Rough figures, taken from calculations and perturbed at random

Q: What does approximate HSE06 give for a N_i interstitial beside a Sn atom occupying a Ga site in alpha-GaN?
A: The +2/+1 ionization level above the VBM is 1.47 eV.

Q: What does approximate HSE06 give for Na substituting for Zn next to a vacant O site in wurtzite ZnO (P63mc) (remark: a level of Na_Zn may be missing)?
A: The charge-neutral pair binding energy is 1.78 eV.

Task: estimate the approximate HSE06 result for Sb occupying one Si site immediately neighbouring the N_Si substitutional defect in Si-I.
Answer: binding energy (positive if they attract) (N_Si(-1) + Sb_Si(+1) → N_Si–Sb_Si(0)) 1.22 eV

Task: estimate the approximate HSE06 result for Ti at a site normally held by Hf paired with substitutional Ca on the Hf site at nearest-neighbour distance in monoclinic HfO2.
Answer: binding energy of the pair in charge state -2 0.48 eV